# Machine-learning estimates for materials that may not exist (not calculations)

Calculations on the (010) surface of Ba2MoO3F4 (Cc) with ML-DFT-r2SCAN yield an E − E_VBM of occupied surface states of 0.392 eV. With ML-DFT-r2SCAN, we obtain for a rhombohedral RaSiF₆(011̄2) slab (R3̄m) an E − E_VBM of occupied surface states of 0.417 eV. With ML-DFT-r2SCAN, we obtain for the (10-1) surface of Ba6Hf5TiO18 (C2/m) an E − E_VBM of occupied surface states of 0.314 eV. With ML-r2SCAN+U, we obtain for a monoclinic SbCrF₆(201) slab (C2/c) an E − E_VBM of occupied surface states of 0.371 eV.